- Bi3InS6 (P21/m): ML-r2SCAN+rVV10 estimated band gap 1.3 eV
- Cu2CrO3 (P-1): ML-r2SCAN+U estimated band gap 0.9 eV
- Mn4Ag4Rh4SnBi3 (P-43m): ML-r2SCAN estimated band gap 0.0 eV
- Y4RhTe2Se (P2/m): ML-r2SCAN+rVV10 estimated band gap 0.0 eV